# Surrogate-model predictions (not calculations)

ML-r²SCAN predicts that tribarium tungstate (space group P21/c) has a predicted gap slope with log volume of -1.4 eV.

ML-r²SCAN+rVV10 with HSE06 band edges gives Te-site Cl (Cl_Te) in ordered As2Te0.5Se2.5 (space group Cm) (remark: further charges may be stable) a transition level below conduction band (+1/0) of 0.1 eV.